Estimates, from a fitted model

Columns: ML-estimated room-temperature thermal conductivity [W/(m K)]; ML-estimated Debye θ [kelvin]
Rb₄PbCl₆ is 0.473, 147
ZnSe₀.₈₃Te₀.₁₇ is 5.6, 264
Ge(BeSe2)2 is 5.4, 314
KZnCClO3 is 1.34, 297
Ca₀.₈Ba₀.₂Cl₂ is 1.31, 248
TbSnHgF₈ is 1.03, 227
Pr₅Ti₃Ag₂P₃O₂₂ is 1.23, 418
Yb₂Fe₁₂P₇ is 3.87, 428
LiY₀.₉Er₀.₁F₄ is 4.74, 420
MnAsSe₃ is 3.41, 195
NaEuMo₂As₅ is 3.00, 238
Li₈Ta₆O₁₉ is 3.75, 485
SbTe is 1.05, 172
Si₂MoI₈Br₆ is 0.65, 106
SnPbO2 is 3.03, 242
Al₀.₈₃B₀.₁₇N is 10.4, 937
Ba₄FeN₃O₇Re₃ is 2.34, 323
Rb2CaLu2Ga2O8 is 2.19, 360
Sr2CaP2 (P21/c) is 2.31, 283
Sr₄Sb₃ is 0.96, 194
Sc₃Al₅O₁₂ is 10.8, 824
SrReN₃ is 6.7, 325
Ba2Cl16Cs6Mg3 is 0.58, 192
Cs₁₂Al₃Sb₆P is 0.458, 113